Surrogate-model predictions

## Pnma LaCrO3(001) on P4mm BaTiO3(110)
ML-predicted r2SCAN+rVV10 results
work of separation: 3.1 J/m²

## Amm2 BaTiO3(100) on P-4m2 InGaSb2(001) [zincblende (100)]
ML-predicted r2SCAN+rVV10 results
work of separation: 0.8 J/m²

## rubidium hexachloroplatinate (100)/yttrium pyrogermanate (001)
ML-predicted r2SCAN+rVV10 results
work of separation: 0.3 J/m²

## pentaniobium trisilicide (101)/cadmium diphosphide (100)
ML-predicted r2SCAN+rVV10 results
remark: this method failed a lab check: work of separation
work of separation: 2.2 J/m²

## copper(111)/hafnium monosilicide (210) interface
ML-predicted r2SCAN+rVV10 results
remark: this method has passed no lab check, and failed one on pairs that react
work of separation: 3 J/m²

## Pm-3n V3Si(110) on P63mc BeO(11-20)
ML-predicted r2SCAN+rVV10 results
remark: this method failed a lab check: work of separation
work of separation: 1.8 J/m²

## Cu15Si4(100)/Sr4As2O(001)
ML-predicted r2SCAN+rVV10 results
remark: this method failed a lab check: work of separation
work of separation: 1.4 J/m²

## aluminum phosphide (110)/lithium antimonide (110)
ML-predicted r2SCAN+rVV10 results
work of separation: 0.9 J/m²

## Pt(001) on MoO2(−101) (tugarinovite structure)
ML-predicted r2SCAN+rVV10 results
remark: this method has passed no lab check, and failed one on pairs that react
work of separation: 1.7 J/m²

## cobalt aluminide (100)/thorium monoselenide (100)
ML-predicted r2SCAN+rVV10 results
work of separation: 3.5 J/m²

## VIr3(100)/trinickel phosphide (100)
ML-predicted r2SCAN+rVV10 results
work of separation: 4.8 J/m²

## Pd2B(010)/KAs(001)
ML-predicted r2SCAN+rVV10 results
remark: this method failed a lab check: work of separation
work of separation: 1.1 J/m²

## tantalum diantimonide (001)/NbGa3(101)
ML-predicted r2SCAN+rVV10 results
work of separation: 2.7 J/m²

## yttrium oxide (110)/strontium manganite (110)
ML-predicted r2SCAN+rVV10 results
work of separation: 1.4 J/m²

## HoMg(100)/terbium oxytelluride (102)
ML-predicted r2SCAN+rVV10 results
remark: this method failed a lab check: work of separation
work of separation: 1.7 J/m²

## zinc telluride (100)/rubidium fluoride (100)
ML-predicted r2SCAN+rVV10 results
work of separation: 0.4 J/m²

## TiRu(100)/lanthanum oxytelluride (103)
ML-predicted r2SCAN+rVV10 results
remark: this method failed a lab check: work of separation
work of separation: 1.9 J/m²

## I4/m Nb5Se4(110) on R-3m AgScO2(01-12)
ML-predicted r2SCAN+rVV10 results
remark: this method failed a lab check: work of separation
work of separation: 0.8 J/m²

## potassium fluoride (100)/BaMg2As2(0001)
ML-predicted r2SCAN+rVV10 results
work of separation: 0.7 J/m²

## pentamolybdenum trisilicide (110)/nickel(111)
ML-predicted r2SCAN+rVV10 results
work of separation: 4.2 J/m²

## Zn(0001) on Sr-ended SrZrO3(101) (orthorhombic perovskite structure)
ML-predicted r2SCAN+rVV10 results
remark: this method failed a lab check: a work of adhesion's change between two substrates
work of separation: 0.9 J/m²

## Fm-3m Al(110) on I4/m Zr5Te4(110)
ML-predicted r2SCAN+rVV10 results
work of separation: 1.1 J/m²

## silver(111)/tantalum(V) nitride (001)
ML-predicted r2SCAN+rVV10 results
remark: this method failed a lab check: work of separation
work of separation: 1.2 J/m²

## Ce(111) on LaScO3(010) (orthorhombic perovskite structure)
ML-predicted r2SCAN+rVV10 results
remark: this method failed a lab check: a work of adhesion's change between two substrates
work of separation: 2 J/m²

## Pm-3m AuZn(100) on Pnnm OsSb2(101)
ML-predicted r2SCAN+rVV10 results
remark: this method failed a lab check: work of separation
work of separation: 2.1 J/m²

## LaMg(100)/magnesium hydride (100)
ML-predicted r2SCAN+rVV10 results
remark: this method failed a lab check: work of separation
work of separation: 1.2 J/m²

## bcc tungsten(111)/RbYS2(10-11)
ML-predicted r2SCAN+rVV10 results
remark: this method failed a lab check: work of separation
work of separation: 1 J/m²

## hafnium tritelluride (001)/potassium magnesium hydride (110)
ML-predicted r2SCAN+rVV10 results
remark: this method failed a lab check: work of separation
work of separation: 0.3 J/m²

## dimolybdenum carbide (101)/PrMg2(111)
ML-predicted r2SCAN+rVV10 results
work of separation: 3.4 J/m²

## gallium(100)/hafnium nitride (100)
ML-predicted r2SCAN+rVV10 results
work of separation: 1.8 J/m²

## Ti3Se4(10-10)/bismuth oxychloride (001)
ML-predicted r2SCAN+rVV10 results
remark: this method failed a lab check: work of separation
work of separation: 0.7 J/m²

## Ccce AuSn4(010) on Pm-3m ScRh3(110)
ML-predicted r2SCAN+rVV10 results
work of separation: 3.4 J/m²